Estimates, from a fitted model

For each compound: ML-estimated lattice parameter c [Å]; ML-estimated shear modulus [GPa]; ML-estimated bulk modulus [gigapascals]; ML-estimated volume per atom [Å³]; ML-estimated Young's modulus E [GPa]
Zr6RuAs2 [P-62m] | 3.502 69 129 19.74 179
rhombohedral Co7Eu2 [R-3m] | 15.06 40 106 15.01 107
rhombohedral Sn2NdRbS6 [R-3m] | 25.55 17 29.7 26.5 43.7
SmAl4AuGe2 [R-3m] | 31.38 47 88 19.93 115
EuAl4Ge2Rh [P4/mmm] | 9.97 51 84 19.05 122
TiCdAu [P-62m] | 4.078 44 123 18.13 123
rhombohedral Fe3YB4O12 [R32] | 8.09 61 177 9.82 166
hexagonal AgCo0.8Ni0.2O2.058 [P63/mmc] | 17.59 46 157 11.14 122
hexagonal AlTi2Nb2C3 [P63/mmc] | 21.27 140 200 12.38 341
hexagonal CoSn2Hf3 [P63/mmc] | 5.75 70 133 19.37 184
Tl4Pd3Br10 [I-42d] | 8.26 6.9 14.7 30.6 18.3
hexagonal Ce0.95Sm0.05Ga3Ir2 [P6/mmm] | 5.26 55 147 17.57 149
Cs0.99Rb0.01NiF3 [P63/mmc] | 7.83 17 34.9 17.58 43.7
tetragonal As2Mo2O3 [I-4c2] | 8.92 47 89 15.00 117
hexagonal Pr0.54Y0.46Ag2 [P6/mmm] | 6.02 22 70 22.2 61
La4Si2Se3O7 [I41/amd] | 11.23 47 102 17.13 121
tetragonal Ce2TeN2 [I4/mmm] | 14.28 49 92 20.3 125
tetragonal Pd2Dy5Sb [I4/mcm] | 7.67 25 69 25.2 69
hexagonal ZnNdGe [P6/mmm] | 6.03 53 77 21.8 129
Y3GaNiS7 [P63] | 5.98 35 71 20.2 91
tetragonal ZnK2GeS4 [I-42m] | 6.93 15 26.3 24.0 36.8
hexagonal S6FeBi2 [P-62m] | 7.41 22 42.9 22.1 56
rhombohedral Pr2Mn16.96Cr0.04C1.77 [R-3m] | 8.25 65 111 13.65 162
SmMgCu [P-62m] | 3.919 20 54 22.3 52